## LaGeSe [P4/nmm]
ML-DFT-r2SCAN results
N(E$_{F}$): 0.484 per eV per atom

## YNa$_{2}$ScO$_{4}$ [P$\bar{3}$m1]
ML-r2SCAN shifted to the HSE06 gap results
direct absorption edge (α = 1 μm⁻¹): 5.93 eV

## Zr6FeCo5Ir4 [R-3m]
ML-DFT-r2SCAN results
light transmittance τ$_{v}$ of a 10 nm layer: 17.8 %

## Li3MnSO6 [C2]
ML-r2SCAN+U results
spacing between the uppermost valence band and the next one of like spin: 0.879 eV

## KSmCoWO6 [P21], at 300 kelvin
ML-r2SCAN+U results
phonon frequency below which 90% of the heat is carried: 150 cm^-1

## Cs$_{2}$K$_{2}$BeSb$_{2}$ [R$\bar{3}$m]
ML-DFT-HSE06 results
estimated min. direct gap: 1.80 eV

## Cu2Ni2W3O12 [C2/c]
ML-r2SCAN+U results
estimated min. direct gap: 1.48 eV

## SmPS$_{4}$ [P$\bar{1}$]
ML-r2SCAN+rVV10 shifted to the HSE06 gap results
Abbe value: 16.3